Machine-learning estimates, not calculations

YOF(0001) (R-3m) with a MnIr(112) (P4/mmm) overlayer / estimated r²SCAN+rVV10 (remark: this method failed a lab check: work of separation) / work of separation: 0.63 J/m2